Machine-learning estimates for possibly hypothetical materials (not simulated directly)

[ML-r2SCAN] Ti3AsN [Pm-3m]: predicted band-gap energy = 0.00 eV
[ML-r2SCAN] RaSr3Sn2 [I-4]: predicted band-gap energy = 0.48 eV
[ML-r2SCAN] Pd6BiSb2 [P-62m]: predicted band-gap energy = 0.00 eV
[ML-r2SCAN] CaMg2Sc3Al3 [P63mc]: predicted band-gap energy = 0.00 eV
[ML-r2SCAN] Zr3V3Sb2 [R32]: predicted band-gap energy = 0.00 eV
[ML-r2SCAN] PrTm3O6 [P21/m] (remark: 4f levels left out): predicted band-gap energy = 3.69 eV
[ML-r2SCAN] CuNp6Si5 [C2/m]: predicted band-gap energy = 0.00 eV
[ML-r2SCAN] Lu3Pd8Sb4 [Fm-3m]: predicted band-gap energy = 0.00 eV
[ML-r2SCAN] BeMo2CN2 [R3m]: predicted band-gap energy = 0.00 eV
[ML-r2SCAN] Sr8Ca11Ni7Ir7 [P21212]: predicted band-gap energy = 0.00 eV
[ML-r2SCAN] Te2SO7 [P212121]: predicted band-gap energy = 4.07 eV
[ML-r²SCAN+rVV10] La4Th7Cu7Ge7N8 [P4/nmm]: predicted band-gap energy = 0.00 eV
[ML-r2SCAN] RhPtAl2 [Cmme]: predicted band-gap energy = 0.00 eV
[ML-r²SCAN+rVV10] In15Ag2Hg2Sb [R-3c]: predicted band-gap energy = 0.00 eV
[ML-r2SCAN] Tl3Nb2PuO6 [C2/m]: predicted band-gap energy = 0.00 eV
[ML-r²SCAN+U] NdFe2SnSb2O10 [P-1] (remark: 4f levels left out): predicted band-gap energy = 1.04 eV